Predictions of a model fitted to DFT for known or invented materials (not simulated directly)

At the ML-r2SCAN level, Pd3ErHf3As4 (space group Pm) shows a bulk modulus of 131 GPa.

According to ML-HSE06 with spin–orbit coupling, Hg0.125Cd0.125Mg0.75Te/Hg0.3125Mg0.6875Te on MgSe0.1875Te0.8125(110) (remark: this method failed a lab check) has a hole barrier from the first layer into the second of -0.18 eV.

At the ML-r2SCAN level, a (101)-oriented Al6MoO12 surface (space group Pnnm) shows a surface energy of 1.28 J/m2.

At the ML-r2SCAN level, a (101)-oriented RhSc5 surface (space group C2/m) shows a work function of 3.37 eV.

At the ML-r2SCAN+rVV10 level, monolayer α-In2Se3 (octahedral In down) on TiN(100) shows a unrelaxed work of separation of 1.04 J/m².

At the ML-r2SCAN with HSE06 band edges level, Cd on Ag's site in Ag2CdGeSe4 (space group Pc) (remark: further charges may be stable) shows a transition level above valence band (0/-1) of 1.43 eV.

At the ML-r2SCAN+rVV10 level, a (100)-oriented Hg2Cd3S5 surface (space group C2) shows a surface energy of 0.46 J/m2.

According to ML-r2SCAN, Mo2Y2P (space group C2/c) has a shear modulus of 55 GPa.

According to ML-r2SCANh, WPtCaBa3O9 (space group P6_3mc) has an estimated band gap of 3.60 eV.

According to ML-r2SCAN, melt-quenched amorphous Co0.81Fe0.06B0.13 (remark: a learned potential made the glass) has a density of 8.50 g/cm³.

At the ML-r2SCAN+rVV10 level, Tl(0001) deposited on fluorite-type CeO2(111) (remark: this method failed a lab check) shows a work of separation of 0.71 J/m².

At the ML-r2SCAN+rVV10 with HSE06 band edges level, AlInAs2(100) [P-4m2] [zincblende (110)] on top of ScAuSn(100) [F-43m] shows a valence offset (film less substrate) of -1.08 eV.

At the ML-r2SCAN level, a (111)-oriented AgPdSc2 surface (space group Fm-3m) shows a work function of 3.20 eV.

At the ML-r2SCAN+rVV10 level, Au(111) deposited on S-terminated 211 MAX-type Ti2SC(0001) (remark: this method failed a lab check) shows a work of separation of 1.26 J/m².

According to ML-r2SCAN on a learned potential's paths, O migration by the vacancy mechanism in Al12O17 (space group Cm) (charge: -2, path: the easiest) has a migration barrier of 1.66 eV.

At the ML-HSE06 with spin–orbit coupling level, Al0.6875Ga0.3125P0.0625Sb0.9375/InAs on GaAs0.75Sb0.25(001) (remark: this method failed a lab check) shows an electron barrier from the first layer into the second of -0.88 eV.

At the ML-r2SCAN level, Ti2LiS4 (space group P-3m1) shows a formation energy of -1.56 eV/atom.

At the ML-HSE06 level, TlKAg2F6 (space group C2/m) shows an estimated band gap of 2.61 eV.

At the ML-r2SCAN+rVV10 level, Mo2BiO5 (space group Pnn2) shows an estimated band gap of 0.00 eV.

According to ML-PBEsol, a (201)-oriented In3As surface (space group Pnma) has a work function of 4.02 eV.

At the ML-r2SCAN+rVV10 level, LaPoF (space group P4/nmm) shows a hole mass of 0.49 m_e.

According to ML-r2SCAN, InSc2Ba3LiAs2O5 (space group I-4m2) has an estimated band gap of 1.46 eV.

At the ML-r2SCAN+rVV10 with HSE06 band edges level, a Hf2Si(001) [I4/mcm] contact on AgAlSe2(110) [I-42d] (remark: this method failed a lab check) shows an electron barrier of 0.41 eV.

According to ML-r2SCAN+U and HSE06, V2La5O12 (space group C2) has an electronic permittivity of 4.33.